{"compound": "monoclinic hafnium tribromide (HfBr3)", "space_group": "C2/m, no. 12", "system": "at a temperature of 300 K", "method": "ML-r2SCAN+rVV10", "median speed (heat carriers) [km/s]": 1.44}
{"compound": "hexagonal Ba2Ca2Sb2O", "space_group": "P6_3/mmc, no. 194", "system": "at a temperature of 300 K", "method": "ML-r2SCAN+rVV10", "median speed (heat carriers) [km/s]": 2.11}
{"compound": "monoclinic Bi5TiNbWO15", "space_group": "Cc, no. 9", "system": "at a temperature of 300 K", "method": "ML-r2SCAN meta-GGA", "median speed (heat carriers) [km/s]": 1.84}
{"compound": "orthorhombic antimony oxybromide (SbOBr)", "space_group": "Pmmn, no. 59", "system": "at a temperature of 300 K", "method": "ML-r2SCAN+U+rVV10", "median speed (heat carriers) [km/s]": 2.09}
{"compound": "tetragonal Al2TeSe4", "space_group": "I4/m, no. 87", "system": "at a temperature of 300 K", "method": "ML-r2SCAN meta-GGA", "median speed (heat carriers) [km/s]": 2.03}
{"compound": "triclinic cadmium calcium copper fluoride (CdCa2CuF8)", "space_group": "P1, no. 1", "system": "at a temperature of 300 K", "method": "ML-r2SCAN meta-GGA", "median speed (heat carriers) [km/s]": 2.52}
{"compound": "orthorhombic tricalcium phosphate (Ca3(PO4)2)", "space_group": "Amm2, no. 38", "system": "at a temperature of 300 K", "method": "ML-r2SCAN meta-GGA", "median speed (heat carriers) [km/s]": 3.07}
{"compound": "monoclinic LiBe4SbO7", "space_group": "C2/c, no. 15", "system": "at a temperature of 300 K", "method": "ML-r2SCAN meta-GGA", "median speed (heat carriers) [km/s]": 5.00}